{"compound": "iridium (Ir)", "space_group": "Fm-3m", "system": "Cr as a dilute alloying solute", "method": "ML-DFT-r2SCAN", "impurity solution energy relative to its pure element [eV]": -0.9}